Approximate values from a learned model for known or invented materials

[ML-r²SCAN] orthorhombic Ca3Ag9Sn2 (Immm): ρ0λ product = 19.7 ×10⁻¹⁶ Ω m²
[ML-r²SCAN] orthorhombic NaZr4InS7 (Imm2): ρ0λ product = 34.3 ×10⁻¹⁶ Ω m²
[ML-r²SCAN] orthorhombic Ti8Si2Ge2N7 (Pnma): ρ0λ product = 18.7 ×10⁻¹⁶ Ω m²
[ML-r²SCAN] TiCo3BiIr3 (P4/mmm): ρ0λ product = 17.6 ×10⁻¹⁶ Ω m²